## BaLaCuTe3 (Cmcm), Cu diffusing interstitially, ion charge: 1, path: the easiest
ML-HSE06 on a learned potential's paths results
diffusion barrier: 0.67 eV

## RuB2 on GaN(0001)
ML-r2SCAN with HSE06 band edges results
remark: this method failed a lab check
Schottky barrier Φ_n: 1.14 eV

## Ta5Si3 on GaN(0001)
ML-DFT-r2SCAN results
interfacial energy: 2.12 J/m2

## Y12Hf7Sn6Pd8 (P3m1)
ML-r2SCAN, quasi-harmonic to first order results
mean linear thermal expansion coefficient at 300 K from r2SCAN: 9.8 ×10⁻⁶ K⁻¹